amorphous germanium-silicon-selenium (51 at.% Ge, 11 at.% Si and 38 at.% Se) was studied in ML-r2SCAN (remark: a learned potential made the glass), where its static dielectric constant ε_0 equals 17.5.
Within ML-r2SCAN, a-Al-Si-Mg-O (cation ratio Al:Si:Mg = 47:27:26) (remark: a learned potential made the glass) is found to have a static dielectric constant ε_0 of 7.43.
a-Te-Ta-Al-O (cation ratio Te:Ta:Al = 68:18:14) was studied in ML-r2SCAN (remark: a learned potential made the glass), where its static dielectric constant ε_0 equals 18.4.
amorphous Zr50N50 at 2.652 g/cm³ was studied in ML-r2SCAN (remark: a learned potential made the glass), where its static dielectric constant ε_0 equals 16.2.
a-Ta-Si-In-O (cation ratio Ta:Si:In = 72:22:6) was studied in ML-r2SCAN (remark: a learned potential made the glass), where its static dielectric constant ε_0 equals 13.6.
amorphous lanthanum-nitrogen-tellurium-selenium (38 at.% La, 16 at.% N, 25 at.% Te and 21 at.% Se) was studied in ML-r2SCAN (remark: a learned potential made the glass), where its static dielectric constant ε_0 equals 24.4.
Within ML-r2SCAN, amorphous tungsten-germanium-antimony-selenium (46 at.% W, 18 at.% Ge, 5 at.% Sb and 31 at.% Se) (remark: a learned potential made the glass) is found to have a static dielectric constant ε_0 of 17.3.
Within ML-r2SCAN, a-Si-Y-B-O (cation ratio Si:Y:B = 58:22:20) (remark: a learned potential made the glass) is found to have a static dielectric constant ε_0 of 6.49.
Within ML-r2SCAN, amorphous Zr-doped Ga2O3 (24 cation % Zr) (remark: a learned potential made the glass) is found to have a static dielectric constant ε_0 of 13.8.
Within ML-r2SCAN, a-Bi-Ge-Zn-W-O (cation ratio Bi:Ge:Zn:W = 46:30:14:10) (remark: a learned potential made the glass) is found to have a static dielectric constant ε_0 of 18.2.
Within ML-r2SCAN, amorphous germanium-arsenic-selenium-sulfur (15 at.% Ge, 11 at.% As, 29 at.% Se and 45 at.% S) (remark: a learned potential made the glass) is found to have a static dielectric constant ε_0 of 6.87.
amorphous Hf45Al41Ta14 oxide was studied in ML-r2SCAN (remark: a learned potential made the glass), where its static dielectric constant ε_0 equals 15.0.
Within ML-r2SCAN, a-(La0.52Y0.48)2O3 (remark: a learned potential made the glass) is found to have a static dielectric constant ε_0 of 22.3.
amorphous titanium-arsenic-selenium (55 at.% Ti, 16 at.% As and 29 at.% Se) was studied in ML-r2SCAN (remark: a learned potential made the glass), where its static dielectric constant ε_0 equals 18.1.
Within ML-r2SCAN, a-B31.8Si7.9O53.6N6.6 (remark: a learned potential made the glass) is found to have a static dielectric constant ε_0 of 3.75.
Within ML-r2SCAN, a-Hf-Nb-O (cation ratio Hf:Nb = 67:33) (remark: a learned potential made the glass) is found to have a static dielectric constant ε_0 of 20.3.